Estimates, from a fitted model

compound | ML-estimated band gap [electron volts]
Br2 H8 N4 S2 Se1 Si2 3.7
As4 In2 Sn1 Zn1 0.49
TlSnPS4 (Pnnm) 2.2
LiMg3Ga7Se14 2.8
Br3 Pb10 S13 Sb3 1.6
K0.06Ag0.94InTe2 1.0
P3 S7 Tl3 Zn1 2.3
Cs₂Cd₀.₀₈Hg₀.₉₂Sb₄S₈ 2.1
Al2 Li2 Se6 Si1 3.6
Cl1 Hg1 I1 3.1
Na2 S4 Zn3 3.6
O11 Pd4 Y2 (P2₁/c) 1.4
Cs1 Li2 Sb1 1.4
LiZn₀.₇₅BPb₀.₂₅O₃ 3.3
Al3 Gd1 S6 2.9
F1 Fe1 Se1 (P4/nmm) 1.4
Cl1 Ga1 S1 3.9
Cd7 Cr6 S14 Se2 1.3
Mn₀.₉₅Hg₀.₀₅Se 2.7
Cd0.5Zn0.5S0.3Se0.7 2.3
Cu1 Ga2 P1 Se2 1.7
CsI₀.₈Br₀.₂ 6.0
Ga0.75Al0.25F3 8.7
Ag1 Co1 O6 V2 1.9
Mg₀.₇₇Cu₀.₂₃Ti₂O₅ 2.4
Cd1 Na2 Se6 Sn2 (Cc) 2.1
C12SBr10 2.3
Gd₃.₂₉Sc₀.₇₁S₆ 1.9
Ba₂As₁.₄Sb₀.₆S₅ 1.9
Na₃Ca₀.₉₈Zr₀.₀₂MnN₃ 1.1
Rb2AgSbBr6 2.1
ZnIn₂Se₃.₃₈Te₀.₆₂ (I4̄2m) 1.7